Properties predicted by machine learning (not first-principles results)

When the In2BiS(10-11) surface in #164 is calculated with ML-r2SCAN+rVV10, the surface energy γ is 0.40 J/m^2.

When the neutral Sc vacancy in Sc2VO4(AsO4) in #119 (Sc-rich) is calculated with ML-r2SCAN meta-GGA, the formation energy E_f is 15.37 eV.